These calculated values have been blurred a little, so none is exact.

The entry for Cd on In's site next to Mg on In's site in zinc-blende InP (F-43m) records the approximate HSE06 hybrid DFT transition level below conduction band (-1/-2) as 1.1 eV.
We consider the Bi–Sn complex (Bi_Ge–Sn_Ge) in Ge, for which the approximate r2SCAN meta-GGA lowest energy found relative to the nearest pair (charge +1, 4.71 Å apart) is about 0.05 eV.
Within the approximate r2SCAN+rVV10 with HSE06 band edges approximation, the valence offset (film less substrate) for R-3m Bi2Se3(0001) on R-3m Bi2Te2Se(0001) takes the value about -0.06 eV.
The short answer is that the approximate r2SCAN+rVV10 with HSE06 band edges hole barrier from the lower sheet into the upper for the LaOBr/Mo₀.₇₅W₀.₂₅Te₂ vdW heterojunction (remark: this method failed a lab check: barrier for holes) is 3.08 eV.
The table lists the approximate r2SCAN+rVV10 work of separation for P21 HfZrO4(001) [ferroelectric hafnia (100)] on I4/mmm Ba2ZrS4(001) as 0.81 J/m².
In the approximate r2SCAN meta-GGA description of Pdᵢ diffusion in rhombohedral FOY (q = +2) (remark: In r2SCAN the search met a form with two or more host atoms on other elements' sites, 2.6 eV under the path's top; The r2SCAN search in 96 sites also met a path whose top is at only about 2.2 eV), the upper bound on the migration barrier (in all three dimensions) is 4.0 eV.
